Approximate values: calculated results with some random noise added.

What does approximate r2SCAN (VASP, unrelaxed, k points: 2) give for the electron SBH shift of P substituting for Ge in plane 3 (site 1, 4 Ge neighbors) at the a-Ti0.50Ge0.50/Ge interface, sample 2? about -0.49 eV.
Density functional theory with approximate HSE06 hybrid DFT puts the metastable (−/2−) CTL below the CBM for a Ge dopant on a Si site complexed with a Ge dopant on a Si site in β-Si3N4 at 1.8 eV.
The approximate r2SCAN+rVV10 with HSE06 band edges valence-band offset (ZnSe minus MgIn2S4) for ZnSe (100) [F-43m]/MgIn2S4 (100) [Fd-3m] is 0.84 eV.
The ΔE_seg per defect that approximate r2SCAN meta-GGA assigns to the Σ13(320) boundary of Mo with S segregated to both the spacious and the compact substitutional site is -1.82 eV.
For an Au (100) contact to ML MoSi2N4 (remark: this method failed a lab check: a barrier's change between two contacts, against spectra), we find the approximate r2SCAN+rVV10 with HSE06 band edges n-SBH to be 0.87 eV.
Modelling ruthenium containing dissolved thallium at 450 kelvin with approximate r2SCAN meta-GGA, one finds that the minimum segregation energy is -1.4 eV.
Using approximate r2SCAN meta-GGA, we find that the minimum segregation energy for Nb in Al at 500 K is about -0.49 eV.
Next is Ta5Si3 (110) [I4/mcm] covered by Ti9Se2 (010) [Pbam], where approximate r2SCAN+rVV10 puts the ideal work of separation at 2.72 J m-2.
The entry for cobalt containing dissolved tantalum at 700 kelvin records the approximate r2SCAN meta-GGA segregation free energy at grain boundaries (ΔF_seg) as about -0.59 eV.
The approximate HSE06 hybrid DFT (2−/3−) CTL below the CBM for an oxygen divacancy in hexagonal La2O3 is 0.18 eV.
If you need the Eb (neutral defects, isolated defects minus complex) for a Ca dopant on an Al site complexed with a Li dopant on an Al site in AlN, approximate HSE06 hybrid DFT gives about 1.12 eV.
For a system consisting of a W0.5Mo0.5Te2/InSe van der Waals heterostructure, the approximate r2SCAN+rVV10 with HSE06 band edges conduction-band offset (Mo0.5W0.5Te2 minus InSe) is 0.8 eV.
In this work, the segregation energy from bulk Si0.5Ge0.5 for Mg substituting for Ge or Si at the interface between Si0.5Ge0.5 and the Ge(001) substrate (sheet concentration of 0.78×10¹⁴ atoms/cm²) (remark: the alloy is an ordered stand-in) at the approximate r2SCAN meta-GGA level is -0.37 eV.
